Surrogate-model predictions

At the ML-predicted r²SCAN+rVV10 level, Fm3̄m Al(100) with a R3̄m PdCoO₂(0001) overlayer shows an ideal work of separation (W_sep) of 5.6 J/m2.

According to ML-predicted r²SCAN+rVV10, Pnma SrRuO3(010) on Pm-3m LaMg(100) has an ideal work of separation (W_sep) of 5.7 J/m2.

According to ML-predicted r²SCAN+rVV10, Fm3̄m Pb(110) with a Pm3̄m Pd₃Sn(111) overlayer has an ideal work of separation (W_sep) of 2 J/m2.

According to ML-predicted r²SCAN+rVV10, R3̄m KNdS₂(0001) with a Pnna GeAsSe(001) overlayer has an ideal work of separation (W_sep) of 0.2 J/m2.

According to ML-predicted r²SCAN+rVV10, Fd3̄m LaRh₂(110) with a Pm3̄m LaZn(110) overlayer has an ideal work of separation (W_sep) of 3.1 J/m2.

At the ML-predicted r²SCAN+rVV10 level, P-3m1 Ti2O(01-11) on Cmcm YSi(111) shows an ideal work of separation (W_sep) of 2.4 J/m2.

According to ML-predicted r²SCAN+rVV10, Pm-3m YPt3(110) on Pnma Na2S5(110) (remark: this method failed a lab check: work of separation) has an ideal work of separation (W_sep) of 1.7 J/m2.

At the ML-predicted r²SCAN+rVV10 level, P4/mmm CoPt(100) with an I4/mmm MoSi₂(101) overlayer shows an ideal work of separation (W_sep) of 4.3 J/m2.

According to ML-predicted r²SCAN+rVV10, Cmcm TaB(010) with a C2/m NbTe₂(201̄) overlayer has an ideal work of separation (W_sep) of 2.5 J/m2.

According to ML-predicted r²SCAN+rVV10, Fm-3m HfB12(100) on P63/mmc Mg(10-10) has an ideal work of separation (W_sep) of 2.7 J/m2.

At the ML-predicted r²SCAN+rVV10 level, Im3̄m W(110) with a Fm3̄m Ir₂P(110) overlayer shows an ideal work of separation (W_sep) of 5.3 J/m2.

According to ML-predicted r²SCAN+rVV10, F-43m ZnTe(100) on F-43m ZrCoBi(110) has an ideal work of separation (W_sep) of 1 J/m2.

At the ML-predicted r²SCAN+rVV10 level, In(101) on a scheelite-structured CaMoO₄(112) substrate (remark: this method failed a lab check: a work of adhesion's change between two substrates) shows a separation work of 0.4 J/m2.

At the ML-predicted r²SCAN+rVV10 level, Fd3̄m LaPt₂(111) with a P6₃/mmc Hf₃Al₃C₅(0001) overlayer shows an ideal work of separation (W_sep) of 3.6 J/m2.

At the ML-predicted r²SCAN+rVV10 level, Pm3̄m ScAl₃(110) with an I4/mmm NbGa₃(112) overlayer shows an ideal work of separation (W_sep) of 2.5 J/m2.

At the ML-predicted r²SCAN+rVV10 level, Fm3̄m NaH(100) with an I4₁/amd Mo₂N(001) overlayer (remark: this method failed a lab check: work of separation) shows an ideal work of separation (W_sep) of 1.2 J/m2.

According to ML-predicted r²SCAN+rVV10, Fm-3m Al(100) on Fm-3m HgF2(110) (remark: this method failed a lab check: work of separation) has an ideal work of separation (W_sep) of 3.7 J/m2.

At the ML-predicted r²SCAN+rVV10 level, Fm3̄m Na₂S(110) with a P2₁/m HfSe₃(001) overlayer shows an ideal work of separation (W_sep) of 0.3 J/m2.

According to ML-predicted r²SCAN+rVV10, Fddd TiSi2(001) on Fm-3m SrCl2(111) (remark: this method failed a lab check: work of separation) has an ideal work of separation (W_sep) of 0.9 J/m2.

At the ML-predicted r²SCAN+rVV10 level, P4/mbm Nb₃B₂(100) with a Ccce AuSn₄(010) overlayer shows an ideal work of separation (W_sep) of 2.8 J/m2.

At the ML-predicted r²SCAN+rVV10 level, I4̄2m Cu₂HgSiTe₄(001) with an I4/mmm Ba₃In₂O₆(001) overlayer shows an ideal work of separation (W_sep) of 0.7 J/m2.

At the ML-predicted r²SCAN+rVV10 level, Cmc2₁ BaZnF₄(010) with a Pbam Bi₂Al₄O₉(100) overlayer shows an ideal work of separation (W_sep) of 0.6 J/m2.

At the ML-predicted r²SCAN+rVV10 level, P6₃mc MoN(112̄0) with an I4/mmm Pa(110) overlayer shows an ideal work of separation (W_sep) of 4.9 J/m2.

According to ML-predicted r²SCAN+rVV10, Pmn21 Te2SO7(110) on P21212 As2SO6(001) has an ideal work of separation (W_sep) of 0.3 J/m2.

At the ML-predicted r²SCAN+rVV10 level, Fm3̄m PbSe(111) with a Pm3̄m K₃OI(100) overlayer shows an ideal work of separation (W_sep) of 1 J/m2.

According to ML-predicted r²SCAN+rVV10, P63/mmc MnBi(10-10) on Pm-3m YbIn(110) has an ideal work of separation (W_sep) of 1.3 J/m2.

At the ML-predicted r²SCAN+rVV10 level, Pnnm OsSb₂(101) with a Cmc2₁ Ag₂GeS₃(100) overlayer shows an ideal work of separation (W_sep) of 1 J/m2.

According to ML-predicted r²SCAN+rVV10, Ccce AuSn₄(001) with an I4₁/amd Sn(100) overlayer has an ideal work of separation (W_sep) of 1 J/m2.

At the ML-predicted r²SCAN+rVV10 level, Pnma ScAlO3(100) on R-3c Ba3W2O9(01-12) shows an ideal work of separation (W_sep) of 0.9 J/m2.

According to ML-predicted r²SCAN+rVV10, Im3̄ IrAs₃(110) with an Aea2 Si₂CN₄(100) overlayer has an ideal work of separation (W_sep) of 1.1 J/m2.

At the ML-predicted r²SCAN+rVV10 level, P2₁/c MoO₂(100) with a Pm3̄m ScPd₃(111) overlayer shows an ideal work of separation (W_sep) of 2.2 J/m2.

At the ML-predicted r²SCAN+rVV10 level, Fd-3m Bi2Ir2O7(110) on Fd-3m Lu2Sn2O7(110) (remark: this method failed a lab check: work of separation) shows an ideal work of separation (W_sep) of 2.7 J/m2.